Values estimated by a neural network for possibly hypothetical materials (not simulated directly).

Formula; Method; Remark; Static dielectric constant
amorphous 49.3Y2O3–50.7SrO (mol%); ML-DFT-r2SCAN; a learned potential made the glass; 16.1
amorphous Mo46Si29Zr25 oxide; ML-DFT-r2SCAN; a learned potential made the glass; 10.3
amorphous La83Cr13Li4 oxide; ML-DFT-r2SCAN; a learned potential made the glass; 24.2
amorphous Si79C12N6O3 at 2.610 g/cm³; ML-DFT-r2SCAN; a learned potential made the glass; 17.8
amorphous Ge50Te27Se23; ML-DFT-r2SCAN; a learned potential made the glass; 26.9
amorphous Ge29As37In34; ML-DFT-r2SCAN; a learned potential made the glass; 24.0
amorphous Ba9Te91; ML-DFT-r2SCAN; a learned potential made the glass; 37.5
amorphous In49Zn32Co19 oxide; ML-DFT-r2SCAN; a learned potential made the glass; 15.0